Neural-network predictions (not simulated directly):

Within ML-HSE06 hybrid DFT, cubic Sn₃CdO₄ (space group Fm3̄m) is found to have a predicted band gap of 1.17 eV.

cubic Ru₆Nb₂C (space group Fm3̄m) was studied in ML-HSE06 hybrid DFT, where its predicted band gap equals 0.00 eV.

monoclinic K₆HBr₃Cl₂ (space group C2/m) was studied in ML-HSE06 hybrid DFT, where its predicted band gap equals 4.90 eV.

rhombohedral MgLa₂Li₂Te₄Se (space group R3̄m) was studied in ML-DD-r2SCANH, where its predicted band gap equals 2.18 eV.

Within ML-HSE06 hybrid DFT, Y2TeS5 (space group P-1) is found to have a predicted band gap of 1.90 eV.

Within ML-HSE06 hybrid DFT, Mg4ZnO5 (space group C2/m) is found to have a predicted band gap of 5.50 eV.

Within ML-HSE06 hybrid DFT, trigonal Cd₄Tl₃Mg₂Cs₃F₁₈ (space group P3̄m1) is found to have a predicted band gap of 5.39 eV.

Within ML-HSE06 hybrid DFT, monoclinic H₁₆C₉S₂N₂O₅ (space group P2₁/m) is found to have a predicted band gap of 4.63 eV.

MgCdZn(SeH)Se2Cl (space group P21/m) was studied in ML-HSE06+D3, where its predicted band gap equals 2.56 eV.

rhombohedral CaB₂Pb₂SeO₉ (space group R3̄) was studied in ML-HSE06 hybrid DFT, where its predicted band gap equals 4.24 eV.

Within ML-HSE06 hybrid DFT, orthorhombic Co₂SrO₄ (space group Pnma) is found to have a predicted band gap of 3.47 eV.

Sm3(BO3)S3 (space group P-1) was studied in ML-HSE06 hybrid DFT (remark: 4f levels left out), where its predicted band gap equals 2.43 eV.

Cs2Bi2Te7Pb3 (space group Cmcm) was studied in ML-GW (G₀W₀@HSE06), where its predicted band gap equals 1.02 eV.

Cd2TiO4 (space group Fd-3m) was studied in ML-HSE06 hybrid DFT, where its predicted band gap equals 3.99 eV.

Within ML-HSE06 hybrid DFT, monoclinic NpAg₂Tl₂S₆ (space group C2/m) is found to have a predicted band gap of 0.85 eV.

Within ML-HSE06 hybrid DFT, tetragonal CaLi₂SiS₄ (space group I4̄2m) is found to have a predicted band gap of 3.71 eV.

triclinic RhHg₃Hf₃CsO₁₃ (space group P1̄) was studied in ML-HSE06 hybrid DFT, where its predicted band gap equals 1.53 eV.

Within ML-HSE06 hybrid DFT, MgMo3Se4 (space group P-1) is found to have a predicted band gap of 1.65 eV.

Within ML-HSE06 hybrid DFT, hexagonal ReMo₄TaS₁₂ (space group P6̄) is found to have a predicted band gap of 1.33 eV.

Within ML-HSE06 hybrid DFT, cubic W₂Mo₃Cu₁₀O₂₅ (space group P2₁3) is found to have a predicted band gap of 3.54 eV.

Within ML-HSE06 hybrid DFT, rhombohedral Al₁₈Sr₅O₃₂ (space group R3m) is found to have a predicted band gap of 5.48 eV.

monoclinic Rh₃Os₃Sc₂YS₅O₁₀ (space group C2/m) was studied in ML-DD-r2SCANH with spin-orbit coupling, where its predicted band gap equals 1.14 eV.

rhombohedral BiSmTe₃ (space group R3m) was studied in ML-G0W0 with spin-orbit coupling (remark: 4f levels left out), where its predicted band gap equals 1.06 eV.

monoclinic Ce₃LiNa₂S₆ (space group C2/m) was studied in ML-HSE06 hybrid DFT, where its predicted band gap equals 2.69 eV.

monoclinic Rb₂P₃Ru₃S₁₀ (space group P2₁) was studied in ML-HSE06 hybrid DFT, where its predicted band gap equals 0.73 eV.

Within ML-HSE06 hybrid DFT, Pu7V14Ir3O48 (space group P-6m2) is found to have a predicted band gap of 0.43 eV.

triclinic CrLiK₂H₆ (space group P1) was studied in ML-HSE06 hybrid DFT, where its predicted band gap equals 4.69 eV.

triclinic TiCd₇Hg₈Te₈S₈ (space group P1) was studied in ML-HSE06 hybrid DFT, where its predicted band gap equals 0.26 eV.

Within ML-DD-r2SCANH with spin-orbit coupling, orthorhombic MgSb₂S₄ (space group Pnma) is found to have a predicted band gap of 2.13 eV.

Within ML-HSE06 hybrid DFT, monoclinic Zn₃Mn₃As₄S₁₆ (space group P2₁/c) is found to have a predicted band gap of 2.52 eV.

Within ML-HSE06 hybrid DFT, monoclinic Te₁₂Ag₂₁NO (space group P2₁) is found to have a predicted band gap of 0.35 eV.

Within ML-HSE06 hybrid DFT, monoclinic H₂₀Se₅S₆O₉ (space group C2) is found to have a predicted band gap of 3.17 eV.